| Compound | Symmetry | Method | √⟨v_F²⟩ [×10⁵ m/s] |
|---|---|---|---|
| Nb3In3W3Se16 | Pm, #6 | ML-r2SCAN+rVV10 | 2.43 |
| Sc2HfFe3 | P-3m1, #164 | ML-r2SCAN meta-GGA | 3.25 |
| CuGa6 | Cmcm, #63 | ML-r2SCAN meta-GGA | 9.9 |
| CeHf3Zr3N9 | P-1, #2 | ML-r2SCAN meta-GGA | 2.20 |